# Properties predicted by machine learning for possibly hypothetical materials

ScZn3As3 [P63/mmc], neutral As vacancy defect, in the arsenic-rich limit by ML-r2SCAN → formation energy E_f 2.25 eV
BaCsAsSe4 (121) surface [P21/m] by ML-r²SCAN+rVV10 → specific surface energy 0.29 J/m²
trirutile-type Ta2MgO6, Fe at the Ta position by ML-HSE06 (remark: further charges may be stable) → E(−/0) - E_VBM 0.85 eV
Mg24Lu5 (100) surface [I-43m] by ML-r2SCAN → work function 3.52 eV
RuBa3H6O [I-4] by ML-r²SCAN and r²SCAN+rVV10 → electronic dielectric constant 4.52
monoclinic Ag2SiS3(001)/rhombohedral SbI3(10-11) junction by ML-r²SCAN+rVV10 with HSE06 band edges → valence band lineup (Ag2SiS3 measured from SbI3) 0.39 eV
Zr3LiN4 [I4/mmm] by ML-r2SCAN → resistivity ρ at 300 K 22.9 μΩ·cm
film of cubic PtP2(100) on rhombohedral NaRhO2(0001) by ML-r²SCAN+rVV10 (remark: this method failed a lab check) → ideal work of separation 0.87 J/m²
AlGa2Ni2 [P-3m1], Al–Ni exchange defect, charge: 0 by ML-r2SCAN → antisite pair formation energy (nearby sites) 2.01 eV
amorphous Ti24B54Nb22 by ML-r2SCAN (remark: a learned potential made the glass) → density 5.91 g/cm³
SrZrO3/Pb0.5Ba0.5ZrO3 interface, strained to LaScO3 (001) by an ML model of a dielectric-dependent hybrid + spin-orbit coupling (remark: this method failed a lab check) → conduction band lineup (Ba0.5Pb0.5ZrO3 measured from SrZrO3) -0.75 eV
film of cubic NaCl(100) on wurtzite-stannite Cu2HgSiSe4(110) by ML-r²SCAN+rVV10 (remark: this method failed a lab check) → ideal work of separation 0.18 J/m²
film of orthorhombic NiGe(011) on cubic PbSe(100) by ML-r²SCAN+rVV10 (remark: this method failed a lab check) → ideal work of separation 0.87 J/m²
cubic LaP(100) contacted by hexagonal SrAg5(0001) by ML-r²SCAN+rVV10 with HSE06 band edges (remark: this method failed a lab check) → n-type SBH -0.42 eV
C6H6NNaO3S [P21/c] by ML-HSE06 → predicted bandgap 4.25 eV
Ni8P [Fm-3m] by ML-PBEsol → resistivity ρ at 300 K 12.4 μΩ·cm
SiNF [R3m] by ML-r²SCAN, quasi-harmonic to first order → α_V/3 at 300 K (r2SCAN) 7.0 ppm/K
PtZn on top of a-Al2O3 by ML-r2SCAN (remark: a learned potential made the glass; this method failed a lab check) → EWF 4.33 eV
Ca2RhGe3 [Cm] by ML-r2SCAN → formation energy per atom -0.66 eV per atom
In0.63Si0.2W0.09Ti0.08O1.78 glass by ML-r²SCAN+rVV10 (remark: a learned potential made the glass) → energy of formation ΔE_f -2.22 eV per atom
Pt2CeSi2 (112) surface [P4/nmm] by ML-r2SCAN → work function 3.94 eV
Sn8Sb5Ge3Ti24 [Cm] by ML-r²SCAN+rVV10 → bulk modulus B_0 120 GPa
In3ClF2 (210) surface [P213], from the bulk band edges by ML-HSE06 → ionisation energy 4.93 eV
FeB [Pnma], neutral B vacancy, B-rich by ML-r2SCAN → formation energy E_f 0.90 eV
crystalline Al3Rh on top of a-HfSiO4 by ML-r2SCAN (remark: a learned potential made the glass) → work per unit area to separate the interface without relaxation 1.31 J/m²
RhCuZr (210) surface [Pnma] by ML-r2SCAN → specific surface energy 1.72 J/m²
Al2GdTbSrO7 [P21/m] by ML-r2SCAN → electronic dielectric constant 3.90
PbNa12CO10 [C2] by ML-HSE06 → predicted bandgap 2.72 eV
Ge(111)/ZrCu5 interface by ML-r²SCAN with HSE06 band edges (remark: this method failed a lab check) → n-type SBH 0.41 eV
film of tetragonal CuAl2(211) on monoclinic Zn3Mo2O9(001) by ML-r²SCAN+rVV10 (remark: this method failed a lab check) → ideal work of separation 1.43 J/m²
defect chalcopyrite Al2ZnSe4 by ML-r2SCAN → electronic dielectric constant 5.64
Zr2OSe3 [P-3m1], Se vacancy defect, defect formation energy minimized over growth conditions by ML-r²SCAN with HSE06 band edges (remark: further charges may be stable) → formation energy ΔE_f with the Fermi level at the center of the bandgap 0.98 eV